Estimated by a model fitted to DFT

Q: What does estimated r2SCAN+rVV10 give for a La(111)/SrO(110) stack (remark: this method failed a lab check: a work of adhesion's change between two substrates)?
A: The work of separation is 1.6 J/m².

Task: estimate the estimated r2SCAN+rVV10 result for I41/amd Mo2N(101) on Pm-3m LaMg(111).
Answer: work of separation 3.2 J/m²

Q: What does estimated r2SCAN+rVV10 give for K₃P(0001) [P6₃/mmc] grown on MoS₂(0001) [P6₃/mmc]?
A: The work of separation is 0.5 J/m².

Q: What does estimated r2SCAN+rVV10 give for WSi₂(101) [I4/mmm] grown on LaZn₅(0001) [P6/mmm]?
A: The work of separation is 2.6 J/m².

Task: estimate the estimated r2SCAN+rVV10 result for Mo(110) [Im3̄m] grown on Nb₃Si₂(111) [P4/mbm].
Answer: work of separation 4.4 J/m²

Task: estimate the estimated r2SCAN+rVV10 result for Ta₂AlC(0001) [P6₃/mmc] grown on GaN(112̄0) [P6₃mc] (remark: this method failed a lab check: work of separation).
Answer: work of separation 3.4 J/m²

Task: estimate the estimated r2SCAN+rVV10 result for a CuPd(110)/B-terminated AlB₂(0001) stack (remark: this method has passed no lab check, and failed one on pairs that react).
Answer: work of separation 3.3 J/m²

Task: estimate the estimated r2SCAN+rVV10 result for P6322 Ni3N(11-21) on Pm-3m SrMg(110).
Answer: work of separation 2.7 J/m²

Q: What does estimated r2SCAN+rVV10 give for C2 Ni5Ge3(100) on P-6m2 MoP(10-11)?
A: The work of separation is 3.7 J/m².

Task: estimate the estimated r2SCAN+rVV10 result for TaSi₂(0001) [P6₄22] grown on BaGeF₆(112̄0) [R3̄m] (remark: this method failed a lab check: work of separation).
Answer: work of separation 0.7 J/m²

Task: estimate the estimated r2SCAN+rVV10 result for Ta₂N(0001) [P3̄1m] grown on Mg(101̄0) [P6₃/mmc].
Answer: work of separation 3.1 J/m²

Q: What does estimated r2SCAN+rVV10 give for SrPd₂(111) [Fd3̄m] grown on SrV₂O₆(001) [Pnma] (remark: this method failed a lab check: work of separation)?
A: The work of separation is 1.3 J/m².

Task: estimate the estimated r2SCAN+rVV10 result for Fe₄N(100) [Pm3̄m] grown on ZrS₃(001) [P2₁/m] (remark: this method failed a lab check: work of separation).
Answer: work of separation 3 J/m²

Task: estimate the estimated r2SCAN+rVV10 result for Pm-3m SrMg(100) on Fd-3m TiW(100) [bcc (100)].
Answer: work of separation 2.2 J/m²

Q: What does estimated r2SCAN+rVV10 give for P42/mnm MoO2(001) on I4/mmm K2UO4(001) (remark: this method failed a lab check: work of separation)?
A: The work of separation is 0.8 J/m².

Q: What does estimated r2SCAN+rVV10 give for CuAl₂(110) [I4/mcm] grown on CoSi(110) [P2₁3]?
A: The work of separation is 2.8 J/m².